rhombohedral Li3 Mg2 in R-3m by ML-r2SCAN -> r2SCAN plasma frequency 6.37 eV
YNpAg2Pt8 in Pm-3 by ML-r²SCAN+rVV10 -> plasma frequency 3.31 eV
Sr3Rh4As4 in C2/m by ML-r2SCAN -> plasma frequency 2.66 eV
YTi3GaMo3Rh2 in P3m1 by ML-r2SCAN -> plasma frequency 2.68 eV
monoclinic Cu1 Rh1 Y2 Zn1 in C2 by ML-r2SCAN -> plasma frequency 3.28 eV
tetragonal Al2 Ga1 Ir4 in I4/mmm by ML-r2SCAN -> plasma frequency 5.68 eV
orthorhombic Cu7 Mg1 Sr12 Zn16 in Amm2 by ML-r2SCAN -> plasma frequency 3.13 eV
tetragonal Ba1 Ca5 Zn4 in P4/mmm by ML-r2SCAN -> plasma frequency 4.13 eV
cubic Al1 Sc3 in Fm-3m by ML-r2SCAN -> plasma frequency 2.85 eV
Mg7Ni11BiSb in Pbam by ML-r2SCAN -> plasma frequency 3.25 eV
hexagonal Hf1 Pt1 Si1 in P-6m2 by ML-r²SCAN, from the Fermi surface -> mean free-carrier plasma frequency ωpl 3.06 eV
La2Ir3MgSi4 in P-4m2 by ML-r2SCAN -> plasma frequency 3.93 eV